- PbPtO4 (No. 166): ML-r2SCAN+U elastic modulus (E) 115 GPa
- Tl3Hf2Zr4O4 (P-6m2): ML-DFT-r2SCAN elastic modulus (E) 155 GPa